These calculated values have been blurred a little, so none is exact

Formula, Case, Theory, Remark, Complex binding energy for (V_Hf-V_O)^• from V_Hf′ + V_O^•• (> 0 is attractive) [eV]
monoclinic hafnium(IV) oxide, O-site vacancy next to a Hf-site vacancy, approximate HSE, the host may rearrange around v_Hf–v_O(+1); the host may rearrange around v_Hf(-1), 1.83